ML estimates for materials that may not exist

Task: estimate the ML-r²SCAN+rVV10 result for the (11-20) surface of Mo2TeSe3 in P-6m2.
Answer: surface formation energy 1.44 J/m2